Estimates only: a machine-learned model predicted what each named method would give, and no value below is a calculation or measurement. Some random noise has been added.

The value we adopt for the ML-HSE06 binding energy (cost of moving the two defects far apart, all species neutral) of a pair of adjacent defects in Cu2O comprising one Te atom in place of a host O atom and Ti at an interstitial site is -0.4 eV.
ML-r2SCAN energy of segregation (dopant at the optimal interface site minus dopant in the semiconductor) for one Bi atom in place of a host Si atom at the Si(001) face beneath a layer of HfN (remark: an idealized interface): -0.4 eV.
Question: For the nearest-neighbour configuration of substitutional As on the Mg site and a single Sc interstitial in rock-salt MgO, what is the pair binding energy (neutral charge states, negative if unbound) in ML-HSE06? Answer: 7.27 eV.
Based on ML-r2SCAN, the dopant segregation energy (positive if the dopant prefers the semiconductor interior to every interface site) for the Sn-on-Si substitution at the RhSi/Si(110) interface (remark: an idealized interface) is estimated at -0.48 eV.
According to ML-r2SCAN, the relaxed adhesion energy (work per area to split the interface, minimized over which surface keeps the impurity) for the Rh(111)-on-Ta-ended tungsten carbide-type TaN(0001) interface carrying 3.8 atoms/nm² of H (remark: not checked against measurements) equals 4.9 J/m².
For the nearest-neighbour configuration of Li substituting for Cd and an empty Cd lattice site in CdTe (F-43m), the ML-HSE06 binding energy (separated minus paired, all defects neutral) is 0.0 eV.
The ML-r2SCAN value of the dopant segregation energy (best interface site relative to the semiconductor interior, negative if the interface is preferred) for an extra Cl atom between lattice sites at the interface between Zn and Si(001) (remark: an idealized interface) is about -4.5 eV.
The ML-HSE06 number for the binding energy (energy released when two neutral defects form a neutral pair) of the first-neighbour pair formed by As on the Ge sublattice and a single Cl atom replacing Ge in Ge is 1.4 eV.
The ML-r2SCAN prediction for the interfacial work of separation of an overlayer of Sb(0001) on Nb-ended aluminium diboride-type NbB2(0001) with N at an areal density of 9.2 nm^-2 at the buried interface (remark: not checked against measurements) is 0.4 J/m2.
ML-r2SCAN puts the interfacial segregation energy for P substituting for Ge in the interfacial region of W (bcc)/Ge(111) (remark: an idealized interface) at -1.40 eV.
